Surrogate-model predictions

SiC in F-43m, Co migration by the interstitial mechanism, 3C, charge 0 | estimated DFT (r2SCAN) | migration barrier 1.84 eV
m-ZrO2, Ni–Cl defect pair (Ni_Zr–Cl_i) | ML-hybrid DFT (HSE06) (remark: shallow levels aren't counted) | (0/−) defect level above the top of the valence band 1.64 eV